Surrogate-model predictions

Fm-3m Al(111) on I4/mmm Gd2BiO2(001) was studied in estimated r2SCAN+rVV10, where its work of separation equals 2.01 J/m².
rhombohedral BaSiF6(11-20) covered by hexagonal Mg(0001) was studied in estimated r2SCAN+rVV10 (remark: this method failed a lab check: work of separation), where its work of separation equals 0.31 J/m².
trigonal SrMg2N2(0001) covered by orthorhombic PtGe(001) was studied in estimated r2SCAN+rVV10 (remark: this method failed a lab check: work of separation), where its work of separation equals 1.69 J/m².
Cmcm CaTi2O4(010) on P63/mmc WB2(0001) was studied in estimated r2SCAN+rVV10, where its work of separation equals 3.51 J/m².
B2 TbZn(111) covered by rhombohedral PdCoO2(0001) was studied in estimated r2SCAN+rVV10, where its work of separation equals 5.14 J/m².
Within estimated r2SCAN+rVV10, tetragonal SrMoO4(001) covered by cubic antiperovskite Sr3BiN(100) is found to have a work of separation of 0.86 J/m².
Within estimated r2SCAN+rVV10, hexagonal YCuO2(11-22) covered by emplectite BiCuS2(001) is found to have a work of separation of 0.87 J/m².
Within estimated r2SCAN+rVV10, P63/mmc Cd(10-11) on I4/mmm NbPd3(001) is found to have a work of separation of 2.87 J/m².
Within estimated r2SCAN+rVV10, tetragonal ZnF2(110) covered by rhombohedral CdCl2(0001) is found to have a work of separation of 0.21 J/m².
CsCl-type TbMg(110) covered by orthorhombic CaAg(010) was studied in estimated r2SCAN+rVV10, where its work of separation equals 1.1 J/m².
the TaN-terminated tungsten carbide-structured TaN(10−11)/Ba(110) interface was studied in estimated r2SCAN+rVV10 (remark: this method has passed no lab check, and failed one on pairs that react), where its work of separation equals 2.14 J/m².
Within estimated r2SCAN+rVV10, CaCu5-type YCo5(0001) covered by tetragonal MoO2(101) is found to have a work of separation of 2.54 J/m².
P-3m1 MgBe2N2(10-11) on P63mc ZnO(11-20) was studied in estimated r2SCAN+rVV10, where its work of separation equals 1.12 J/m².
C2 Ni5Ge3(110) on C2/m Sr2Ru3O10(100) was studied in estimated r2SCAN+rVV10, where its work of separation equals 2.04 J/m².
MgCu2-type ZrW2(111) covered by face-centered cubic Rh(110) was studied in estimated r2SCAN+rVV10, where its work of separation equals 5.89 J/m².
Within estimated r2SCAN+rVV10, hexagonal BaAg5(0001) covered by monoclinic TaSe3(10-1) is found to have a work of separation of 1.09 J/m².
Within estimated r2SCAN+rVV10, tetragonal Cs2HgO2(001) covered by β-DyH2(111) (remark: this method failed a lab check: work of separation) is found to have a work of separation of 0.43 J/m².
Within estimated r2SCAN+rVV10, tetragonal BaS3(001) covered by rutile-type RuO2(110) (remark: this method failed a lab check: work of separation) is found to have a work of separation of 1.28 J/m².
Cu3Au(111) on In2O3(01−12) (corundum structure) was studied in estimated r2SCAN+rVV10 (remark: this method failed a lab check: a work of adhesion's change between two substrates), where its work of separation equals 1.58 J/m².
B2 TmTl(100) covered by hexagonal Sm(0001) was studied in estimated r2SCAN+rVV10, where its work of separation equals 2.26 J/m².
Within estimated r2SCAN+rVV10, I-42m Ag2ZnSnS4(001) on Pm-3m RbAu(110) is found to have a work of separation of 0.79 J/m².
Fm-3m Yb(100) on P-3m1 MgI2(0001) was studied in estimated r2SCAN+rVV10 (remark: this method failed a lab check: work of separation), where its work of separation equals 0.34 J/m².
full-Heusler Co2FeAl(110) covered by orthorhombic CuTe(001) was studied in estimated r2SCAN+rVV10, where its work of separation equals 1.33 J/m².
hexagonal Pd2Ge(10-10) covered by bct In(001) was studied in estimated r2SCAN+rVV10, where its work of separation equals 2.14 J/m².